Surrogate-model predictions

estimated r2SCAN+rVV10 gives hexagonal Cr<sub>2</sub>AlC (0001) covered by B35 CoSn (0001) an ideal work of separation of 5 J m-2. estimated r2SCAN+rVV10 gives Pm-3m TiIr3(100) on Pnma BaI2(100) (remark: this method failed a lab check: work of separation) an ideal work of separation of 1 J m-2. estimated r2SCAN+rVV10 gives P63/mmc Zr3Al3C5(0001) on Fm-3m Rh(111) an ideal work of separation of 4.5 J m-2. estimated r2SCAN+rVV10 gives cubic Ni<sub>3</sub>Ge (100) covered by TiSi<sub>2</sub> (010) (Fddd) an ideal work of separation of 5.1 J m-2. estimated r2SCAN+rVV10 gives cubic ZrRu (110) covered by hexagonal Hf<sub>5</sub>Ge<sub>3</sub> (10-10) an ideal work of separation of 4.3 J m-2. estimated r2SCAN+rVV10 gives orthorhombic La<sub>3</sub>TaO<sub>7</sub> (001) covered by monoclinic LaTaO<sub>4</sub> (001) an ideal work of separation of 1.8 J m-2. estimated r2SCAN+rVV10 predicts that the Si<sub>2</sub>N<sub>2</sub>O (010)–Hf (0001) interface (remark: this method failed its lab check) has an ideal work of separation of 3 J m-2. estimated r2SCAN+rVV10 gives tetragonal Sr<sub>2</sub>ZnN<sub>2</sub> (001) covered by α-Ga (100) (remark: this method failed a lab check: work of separation) an ideal work of separation of 1.1 J m-2.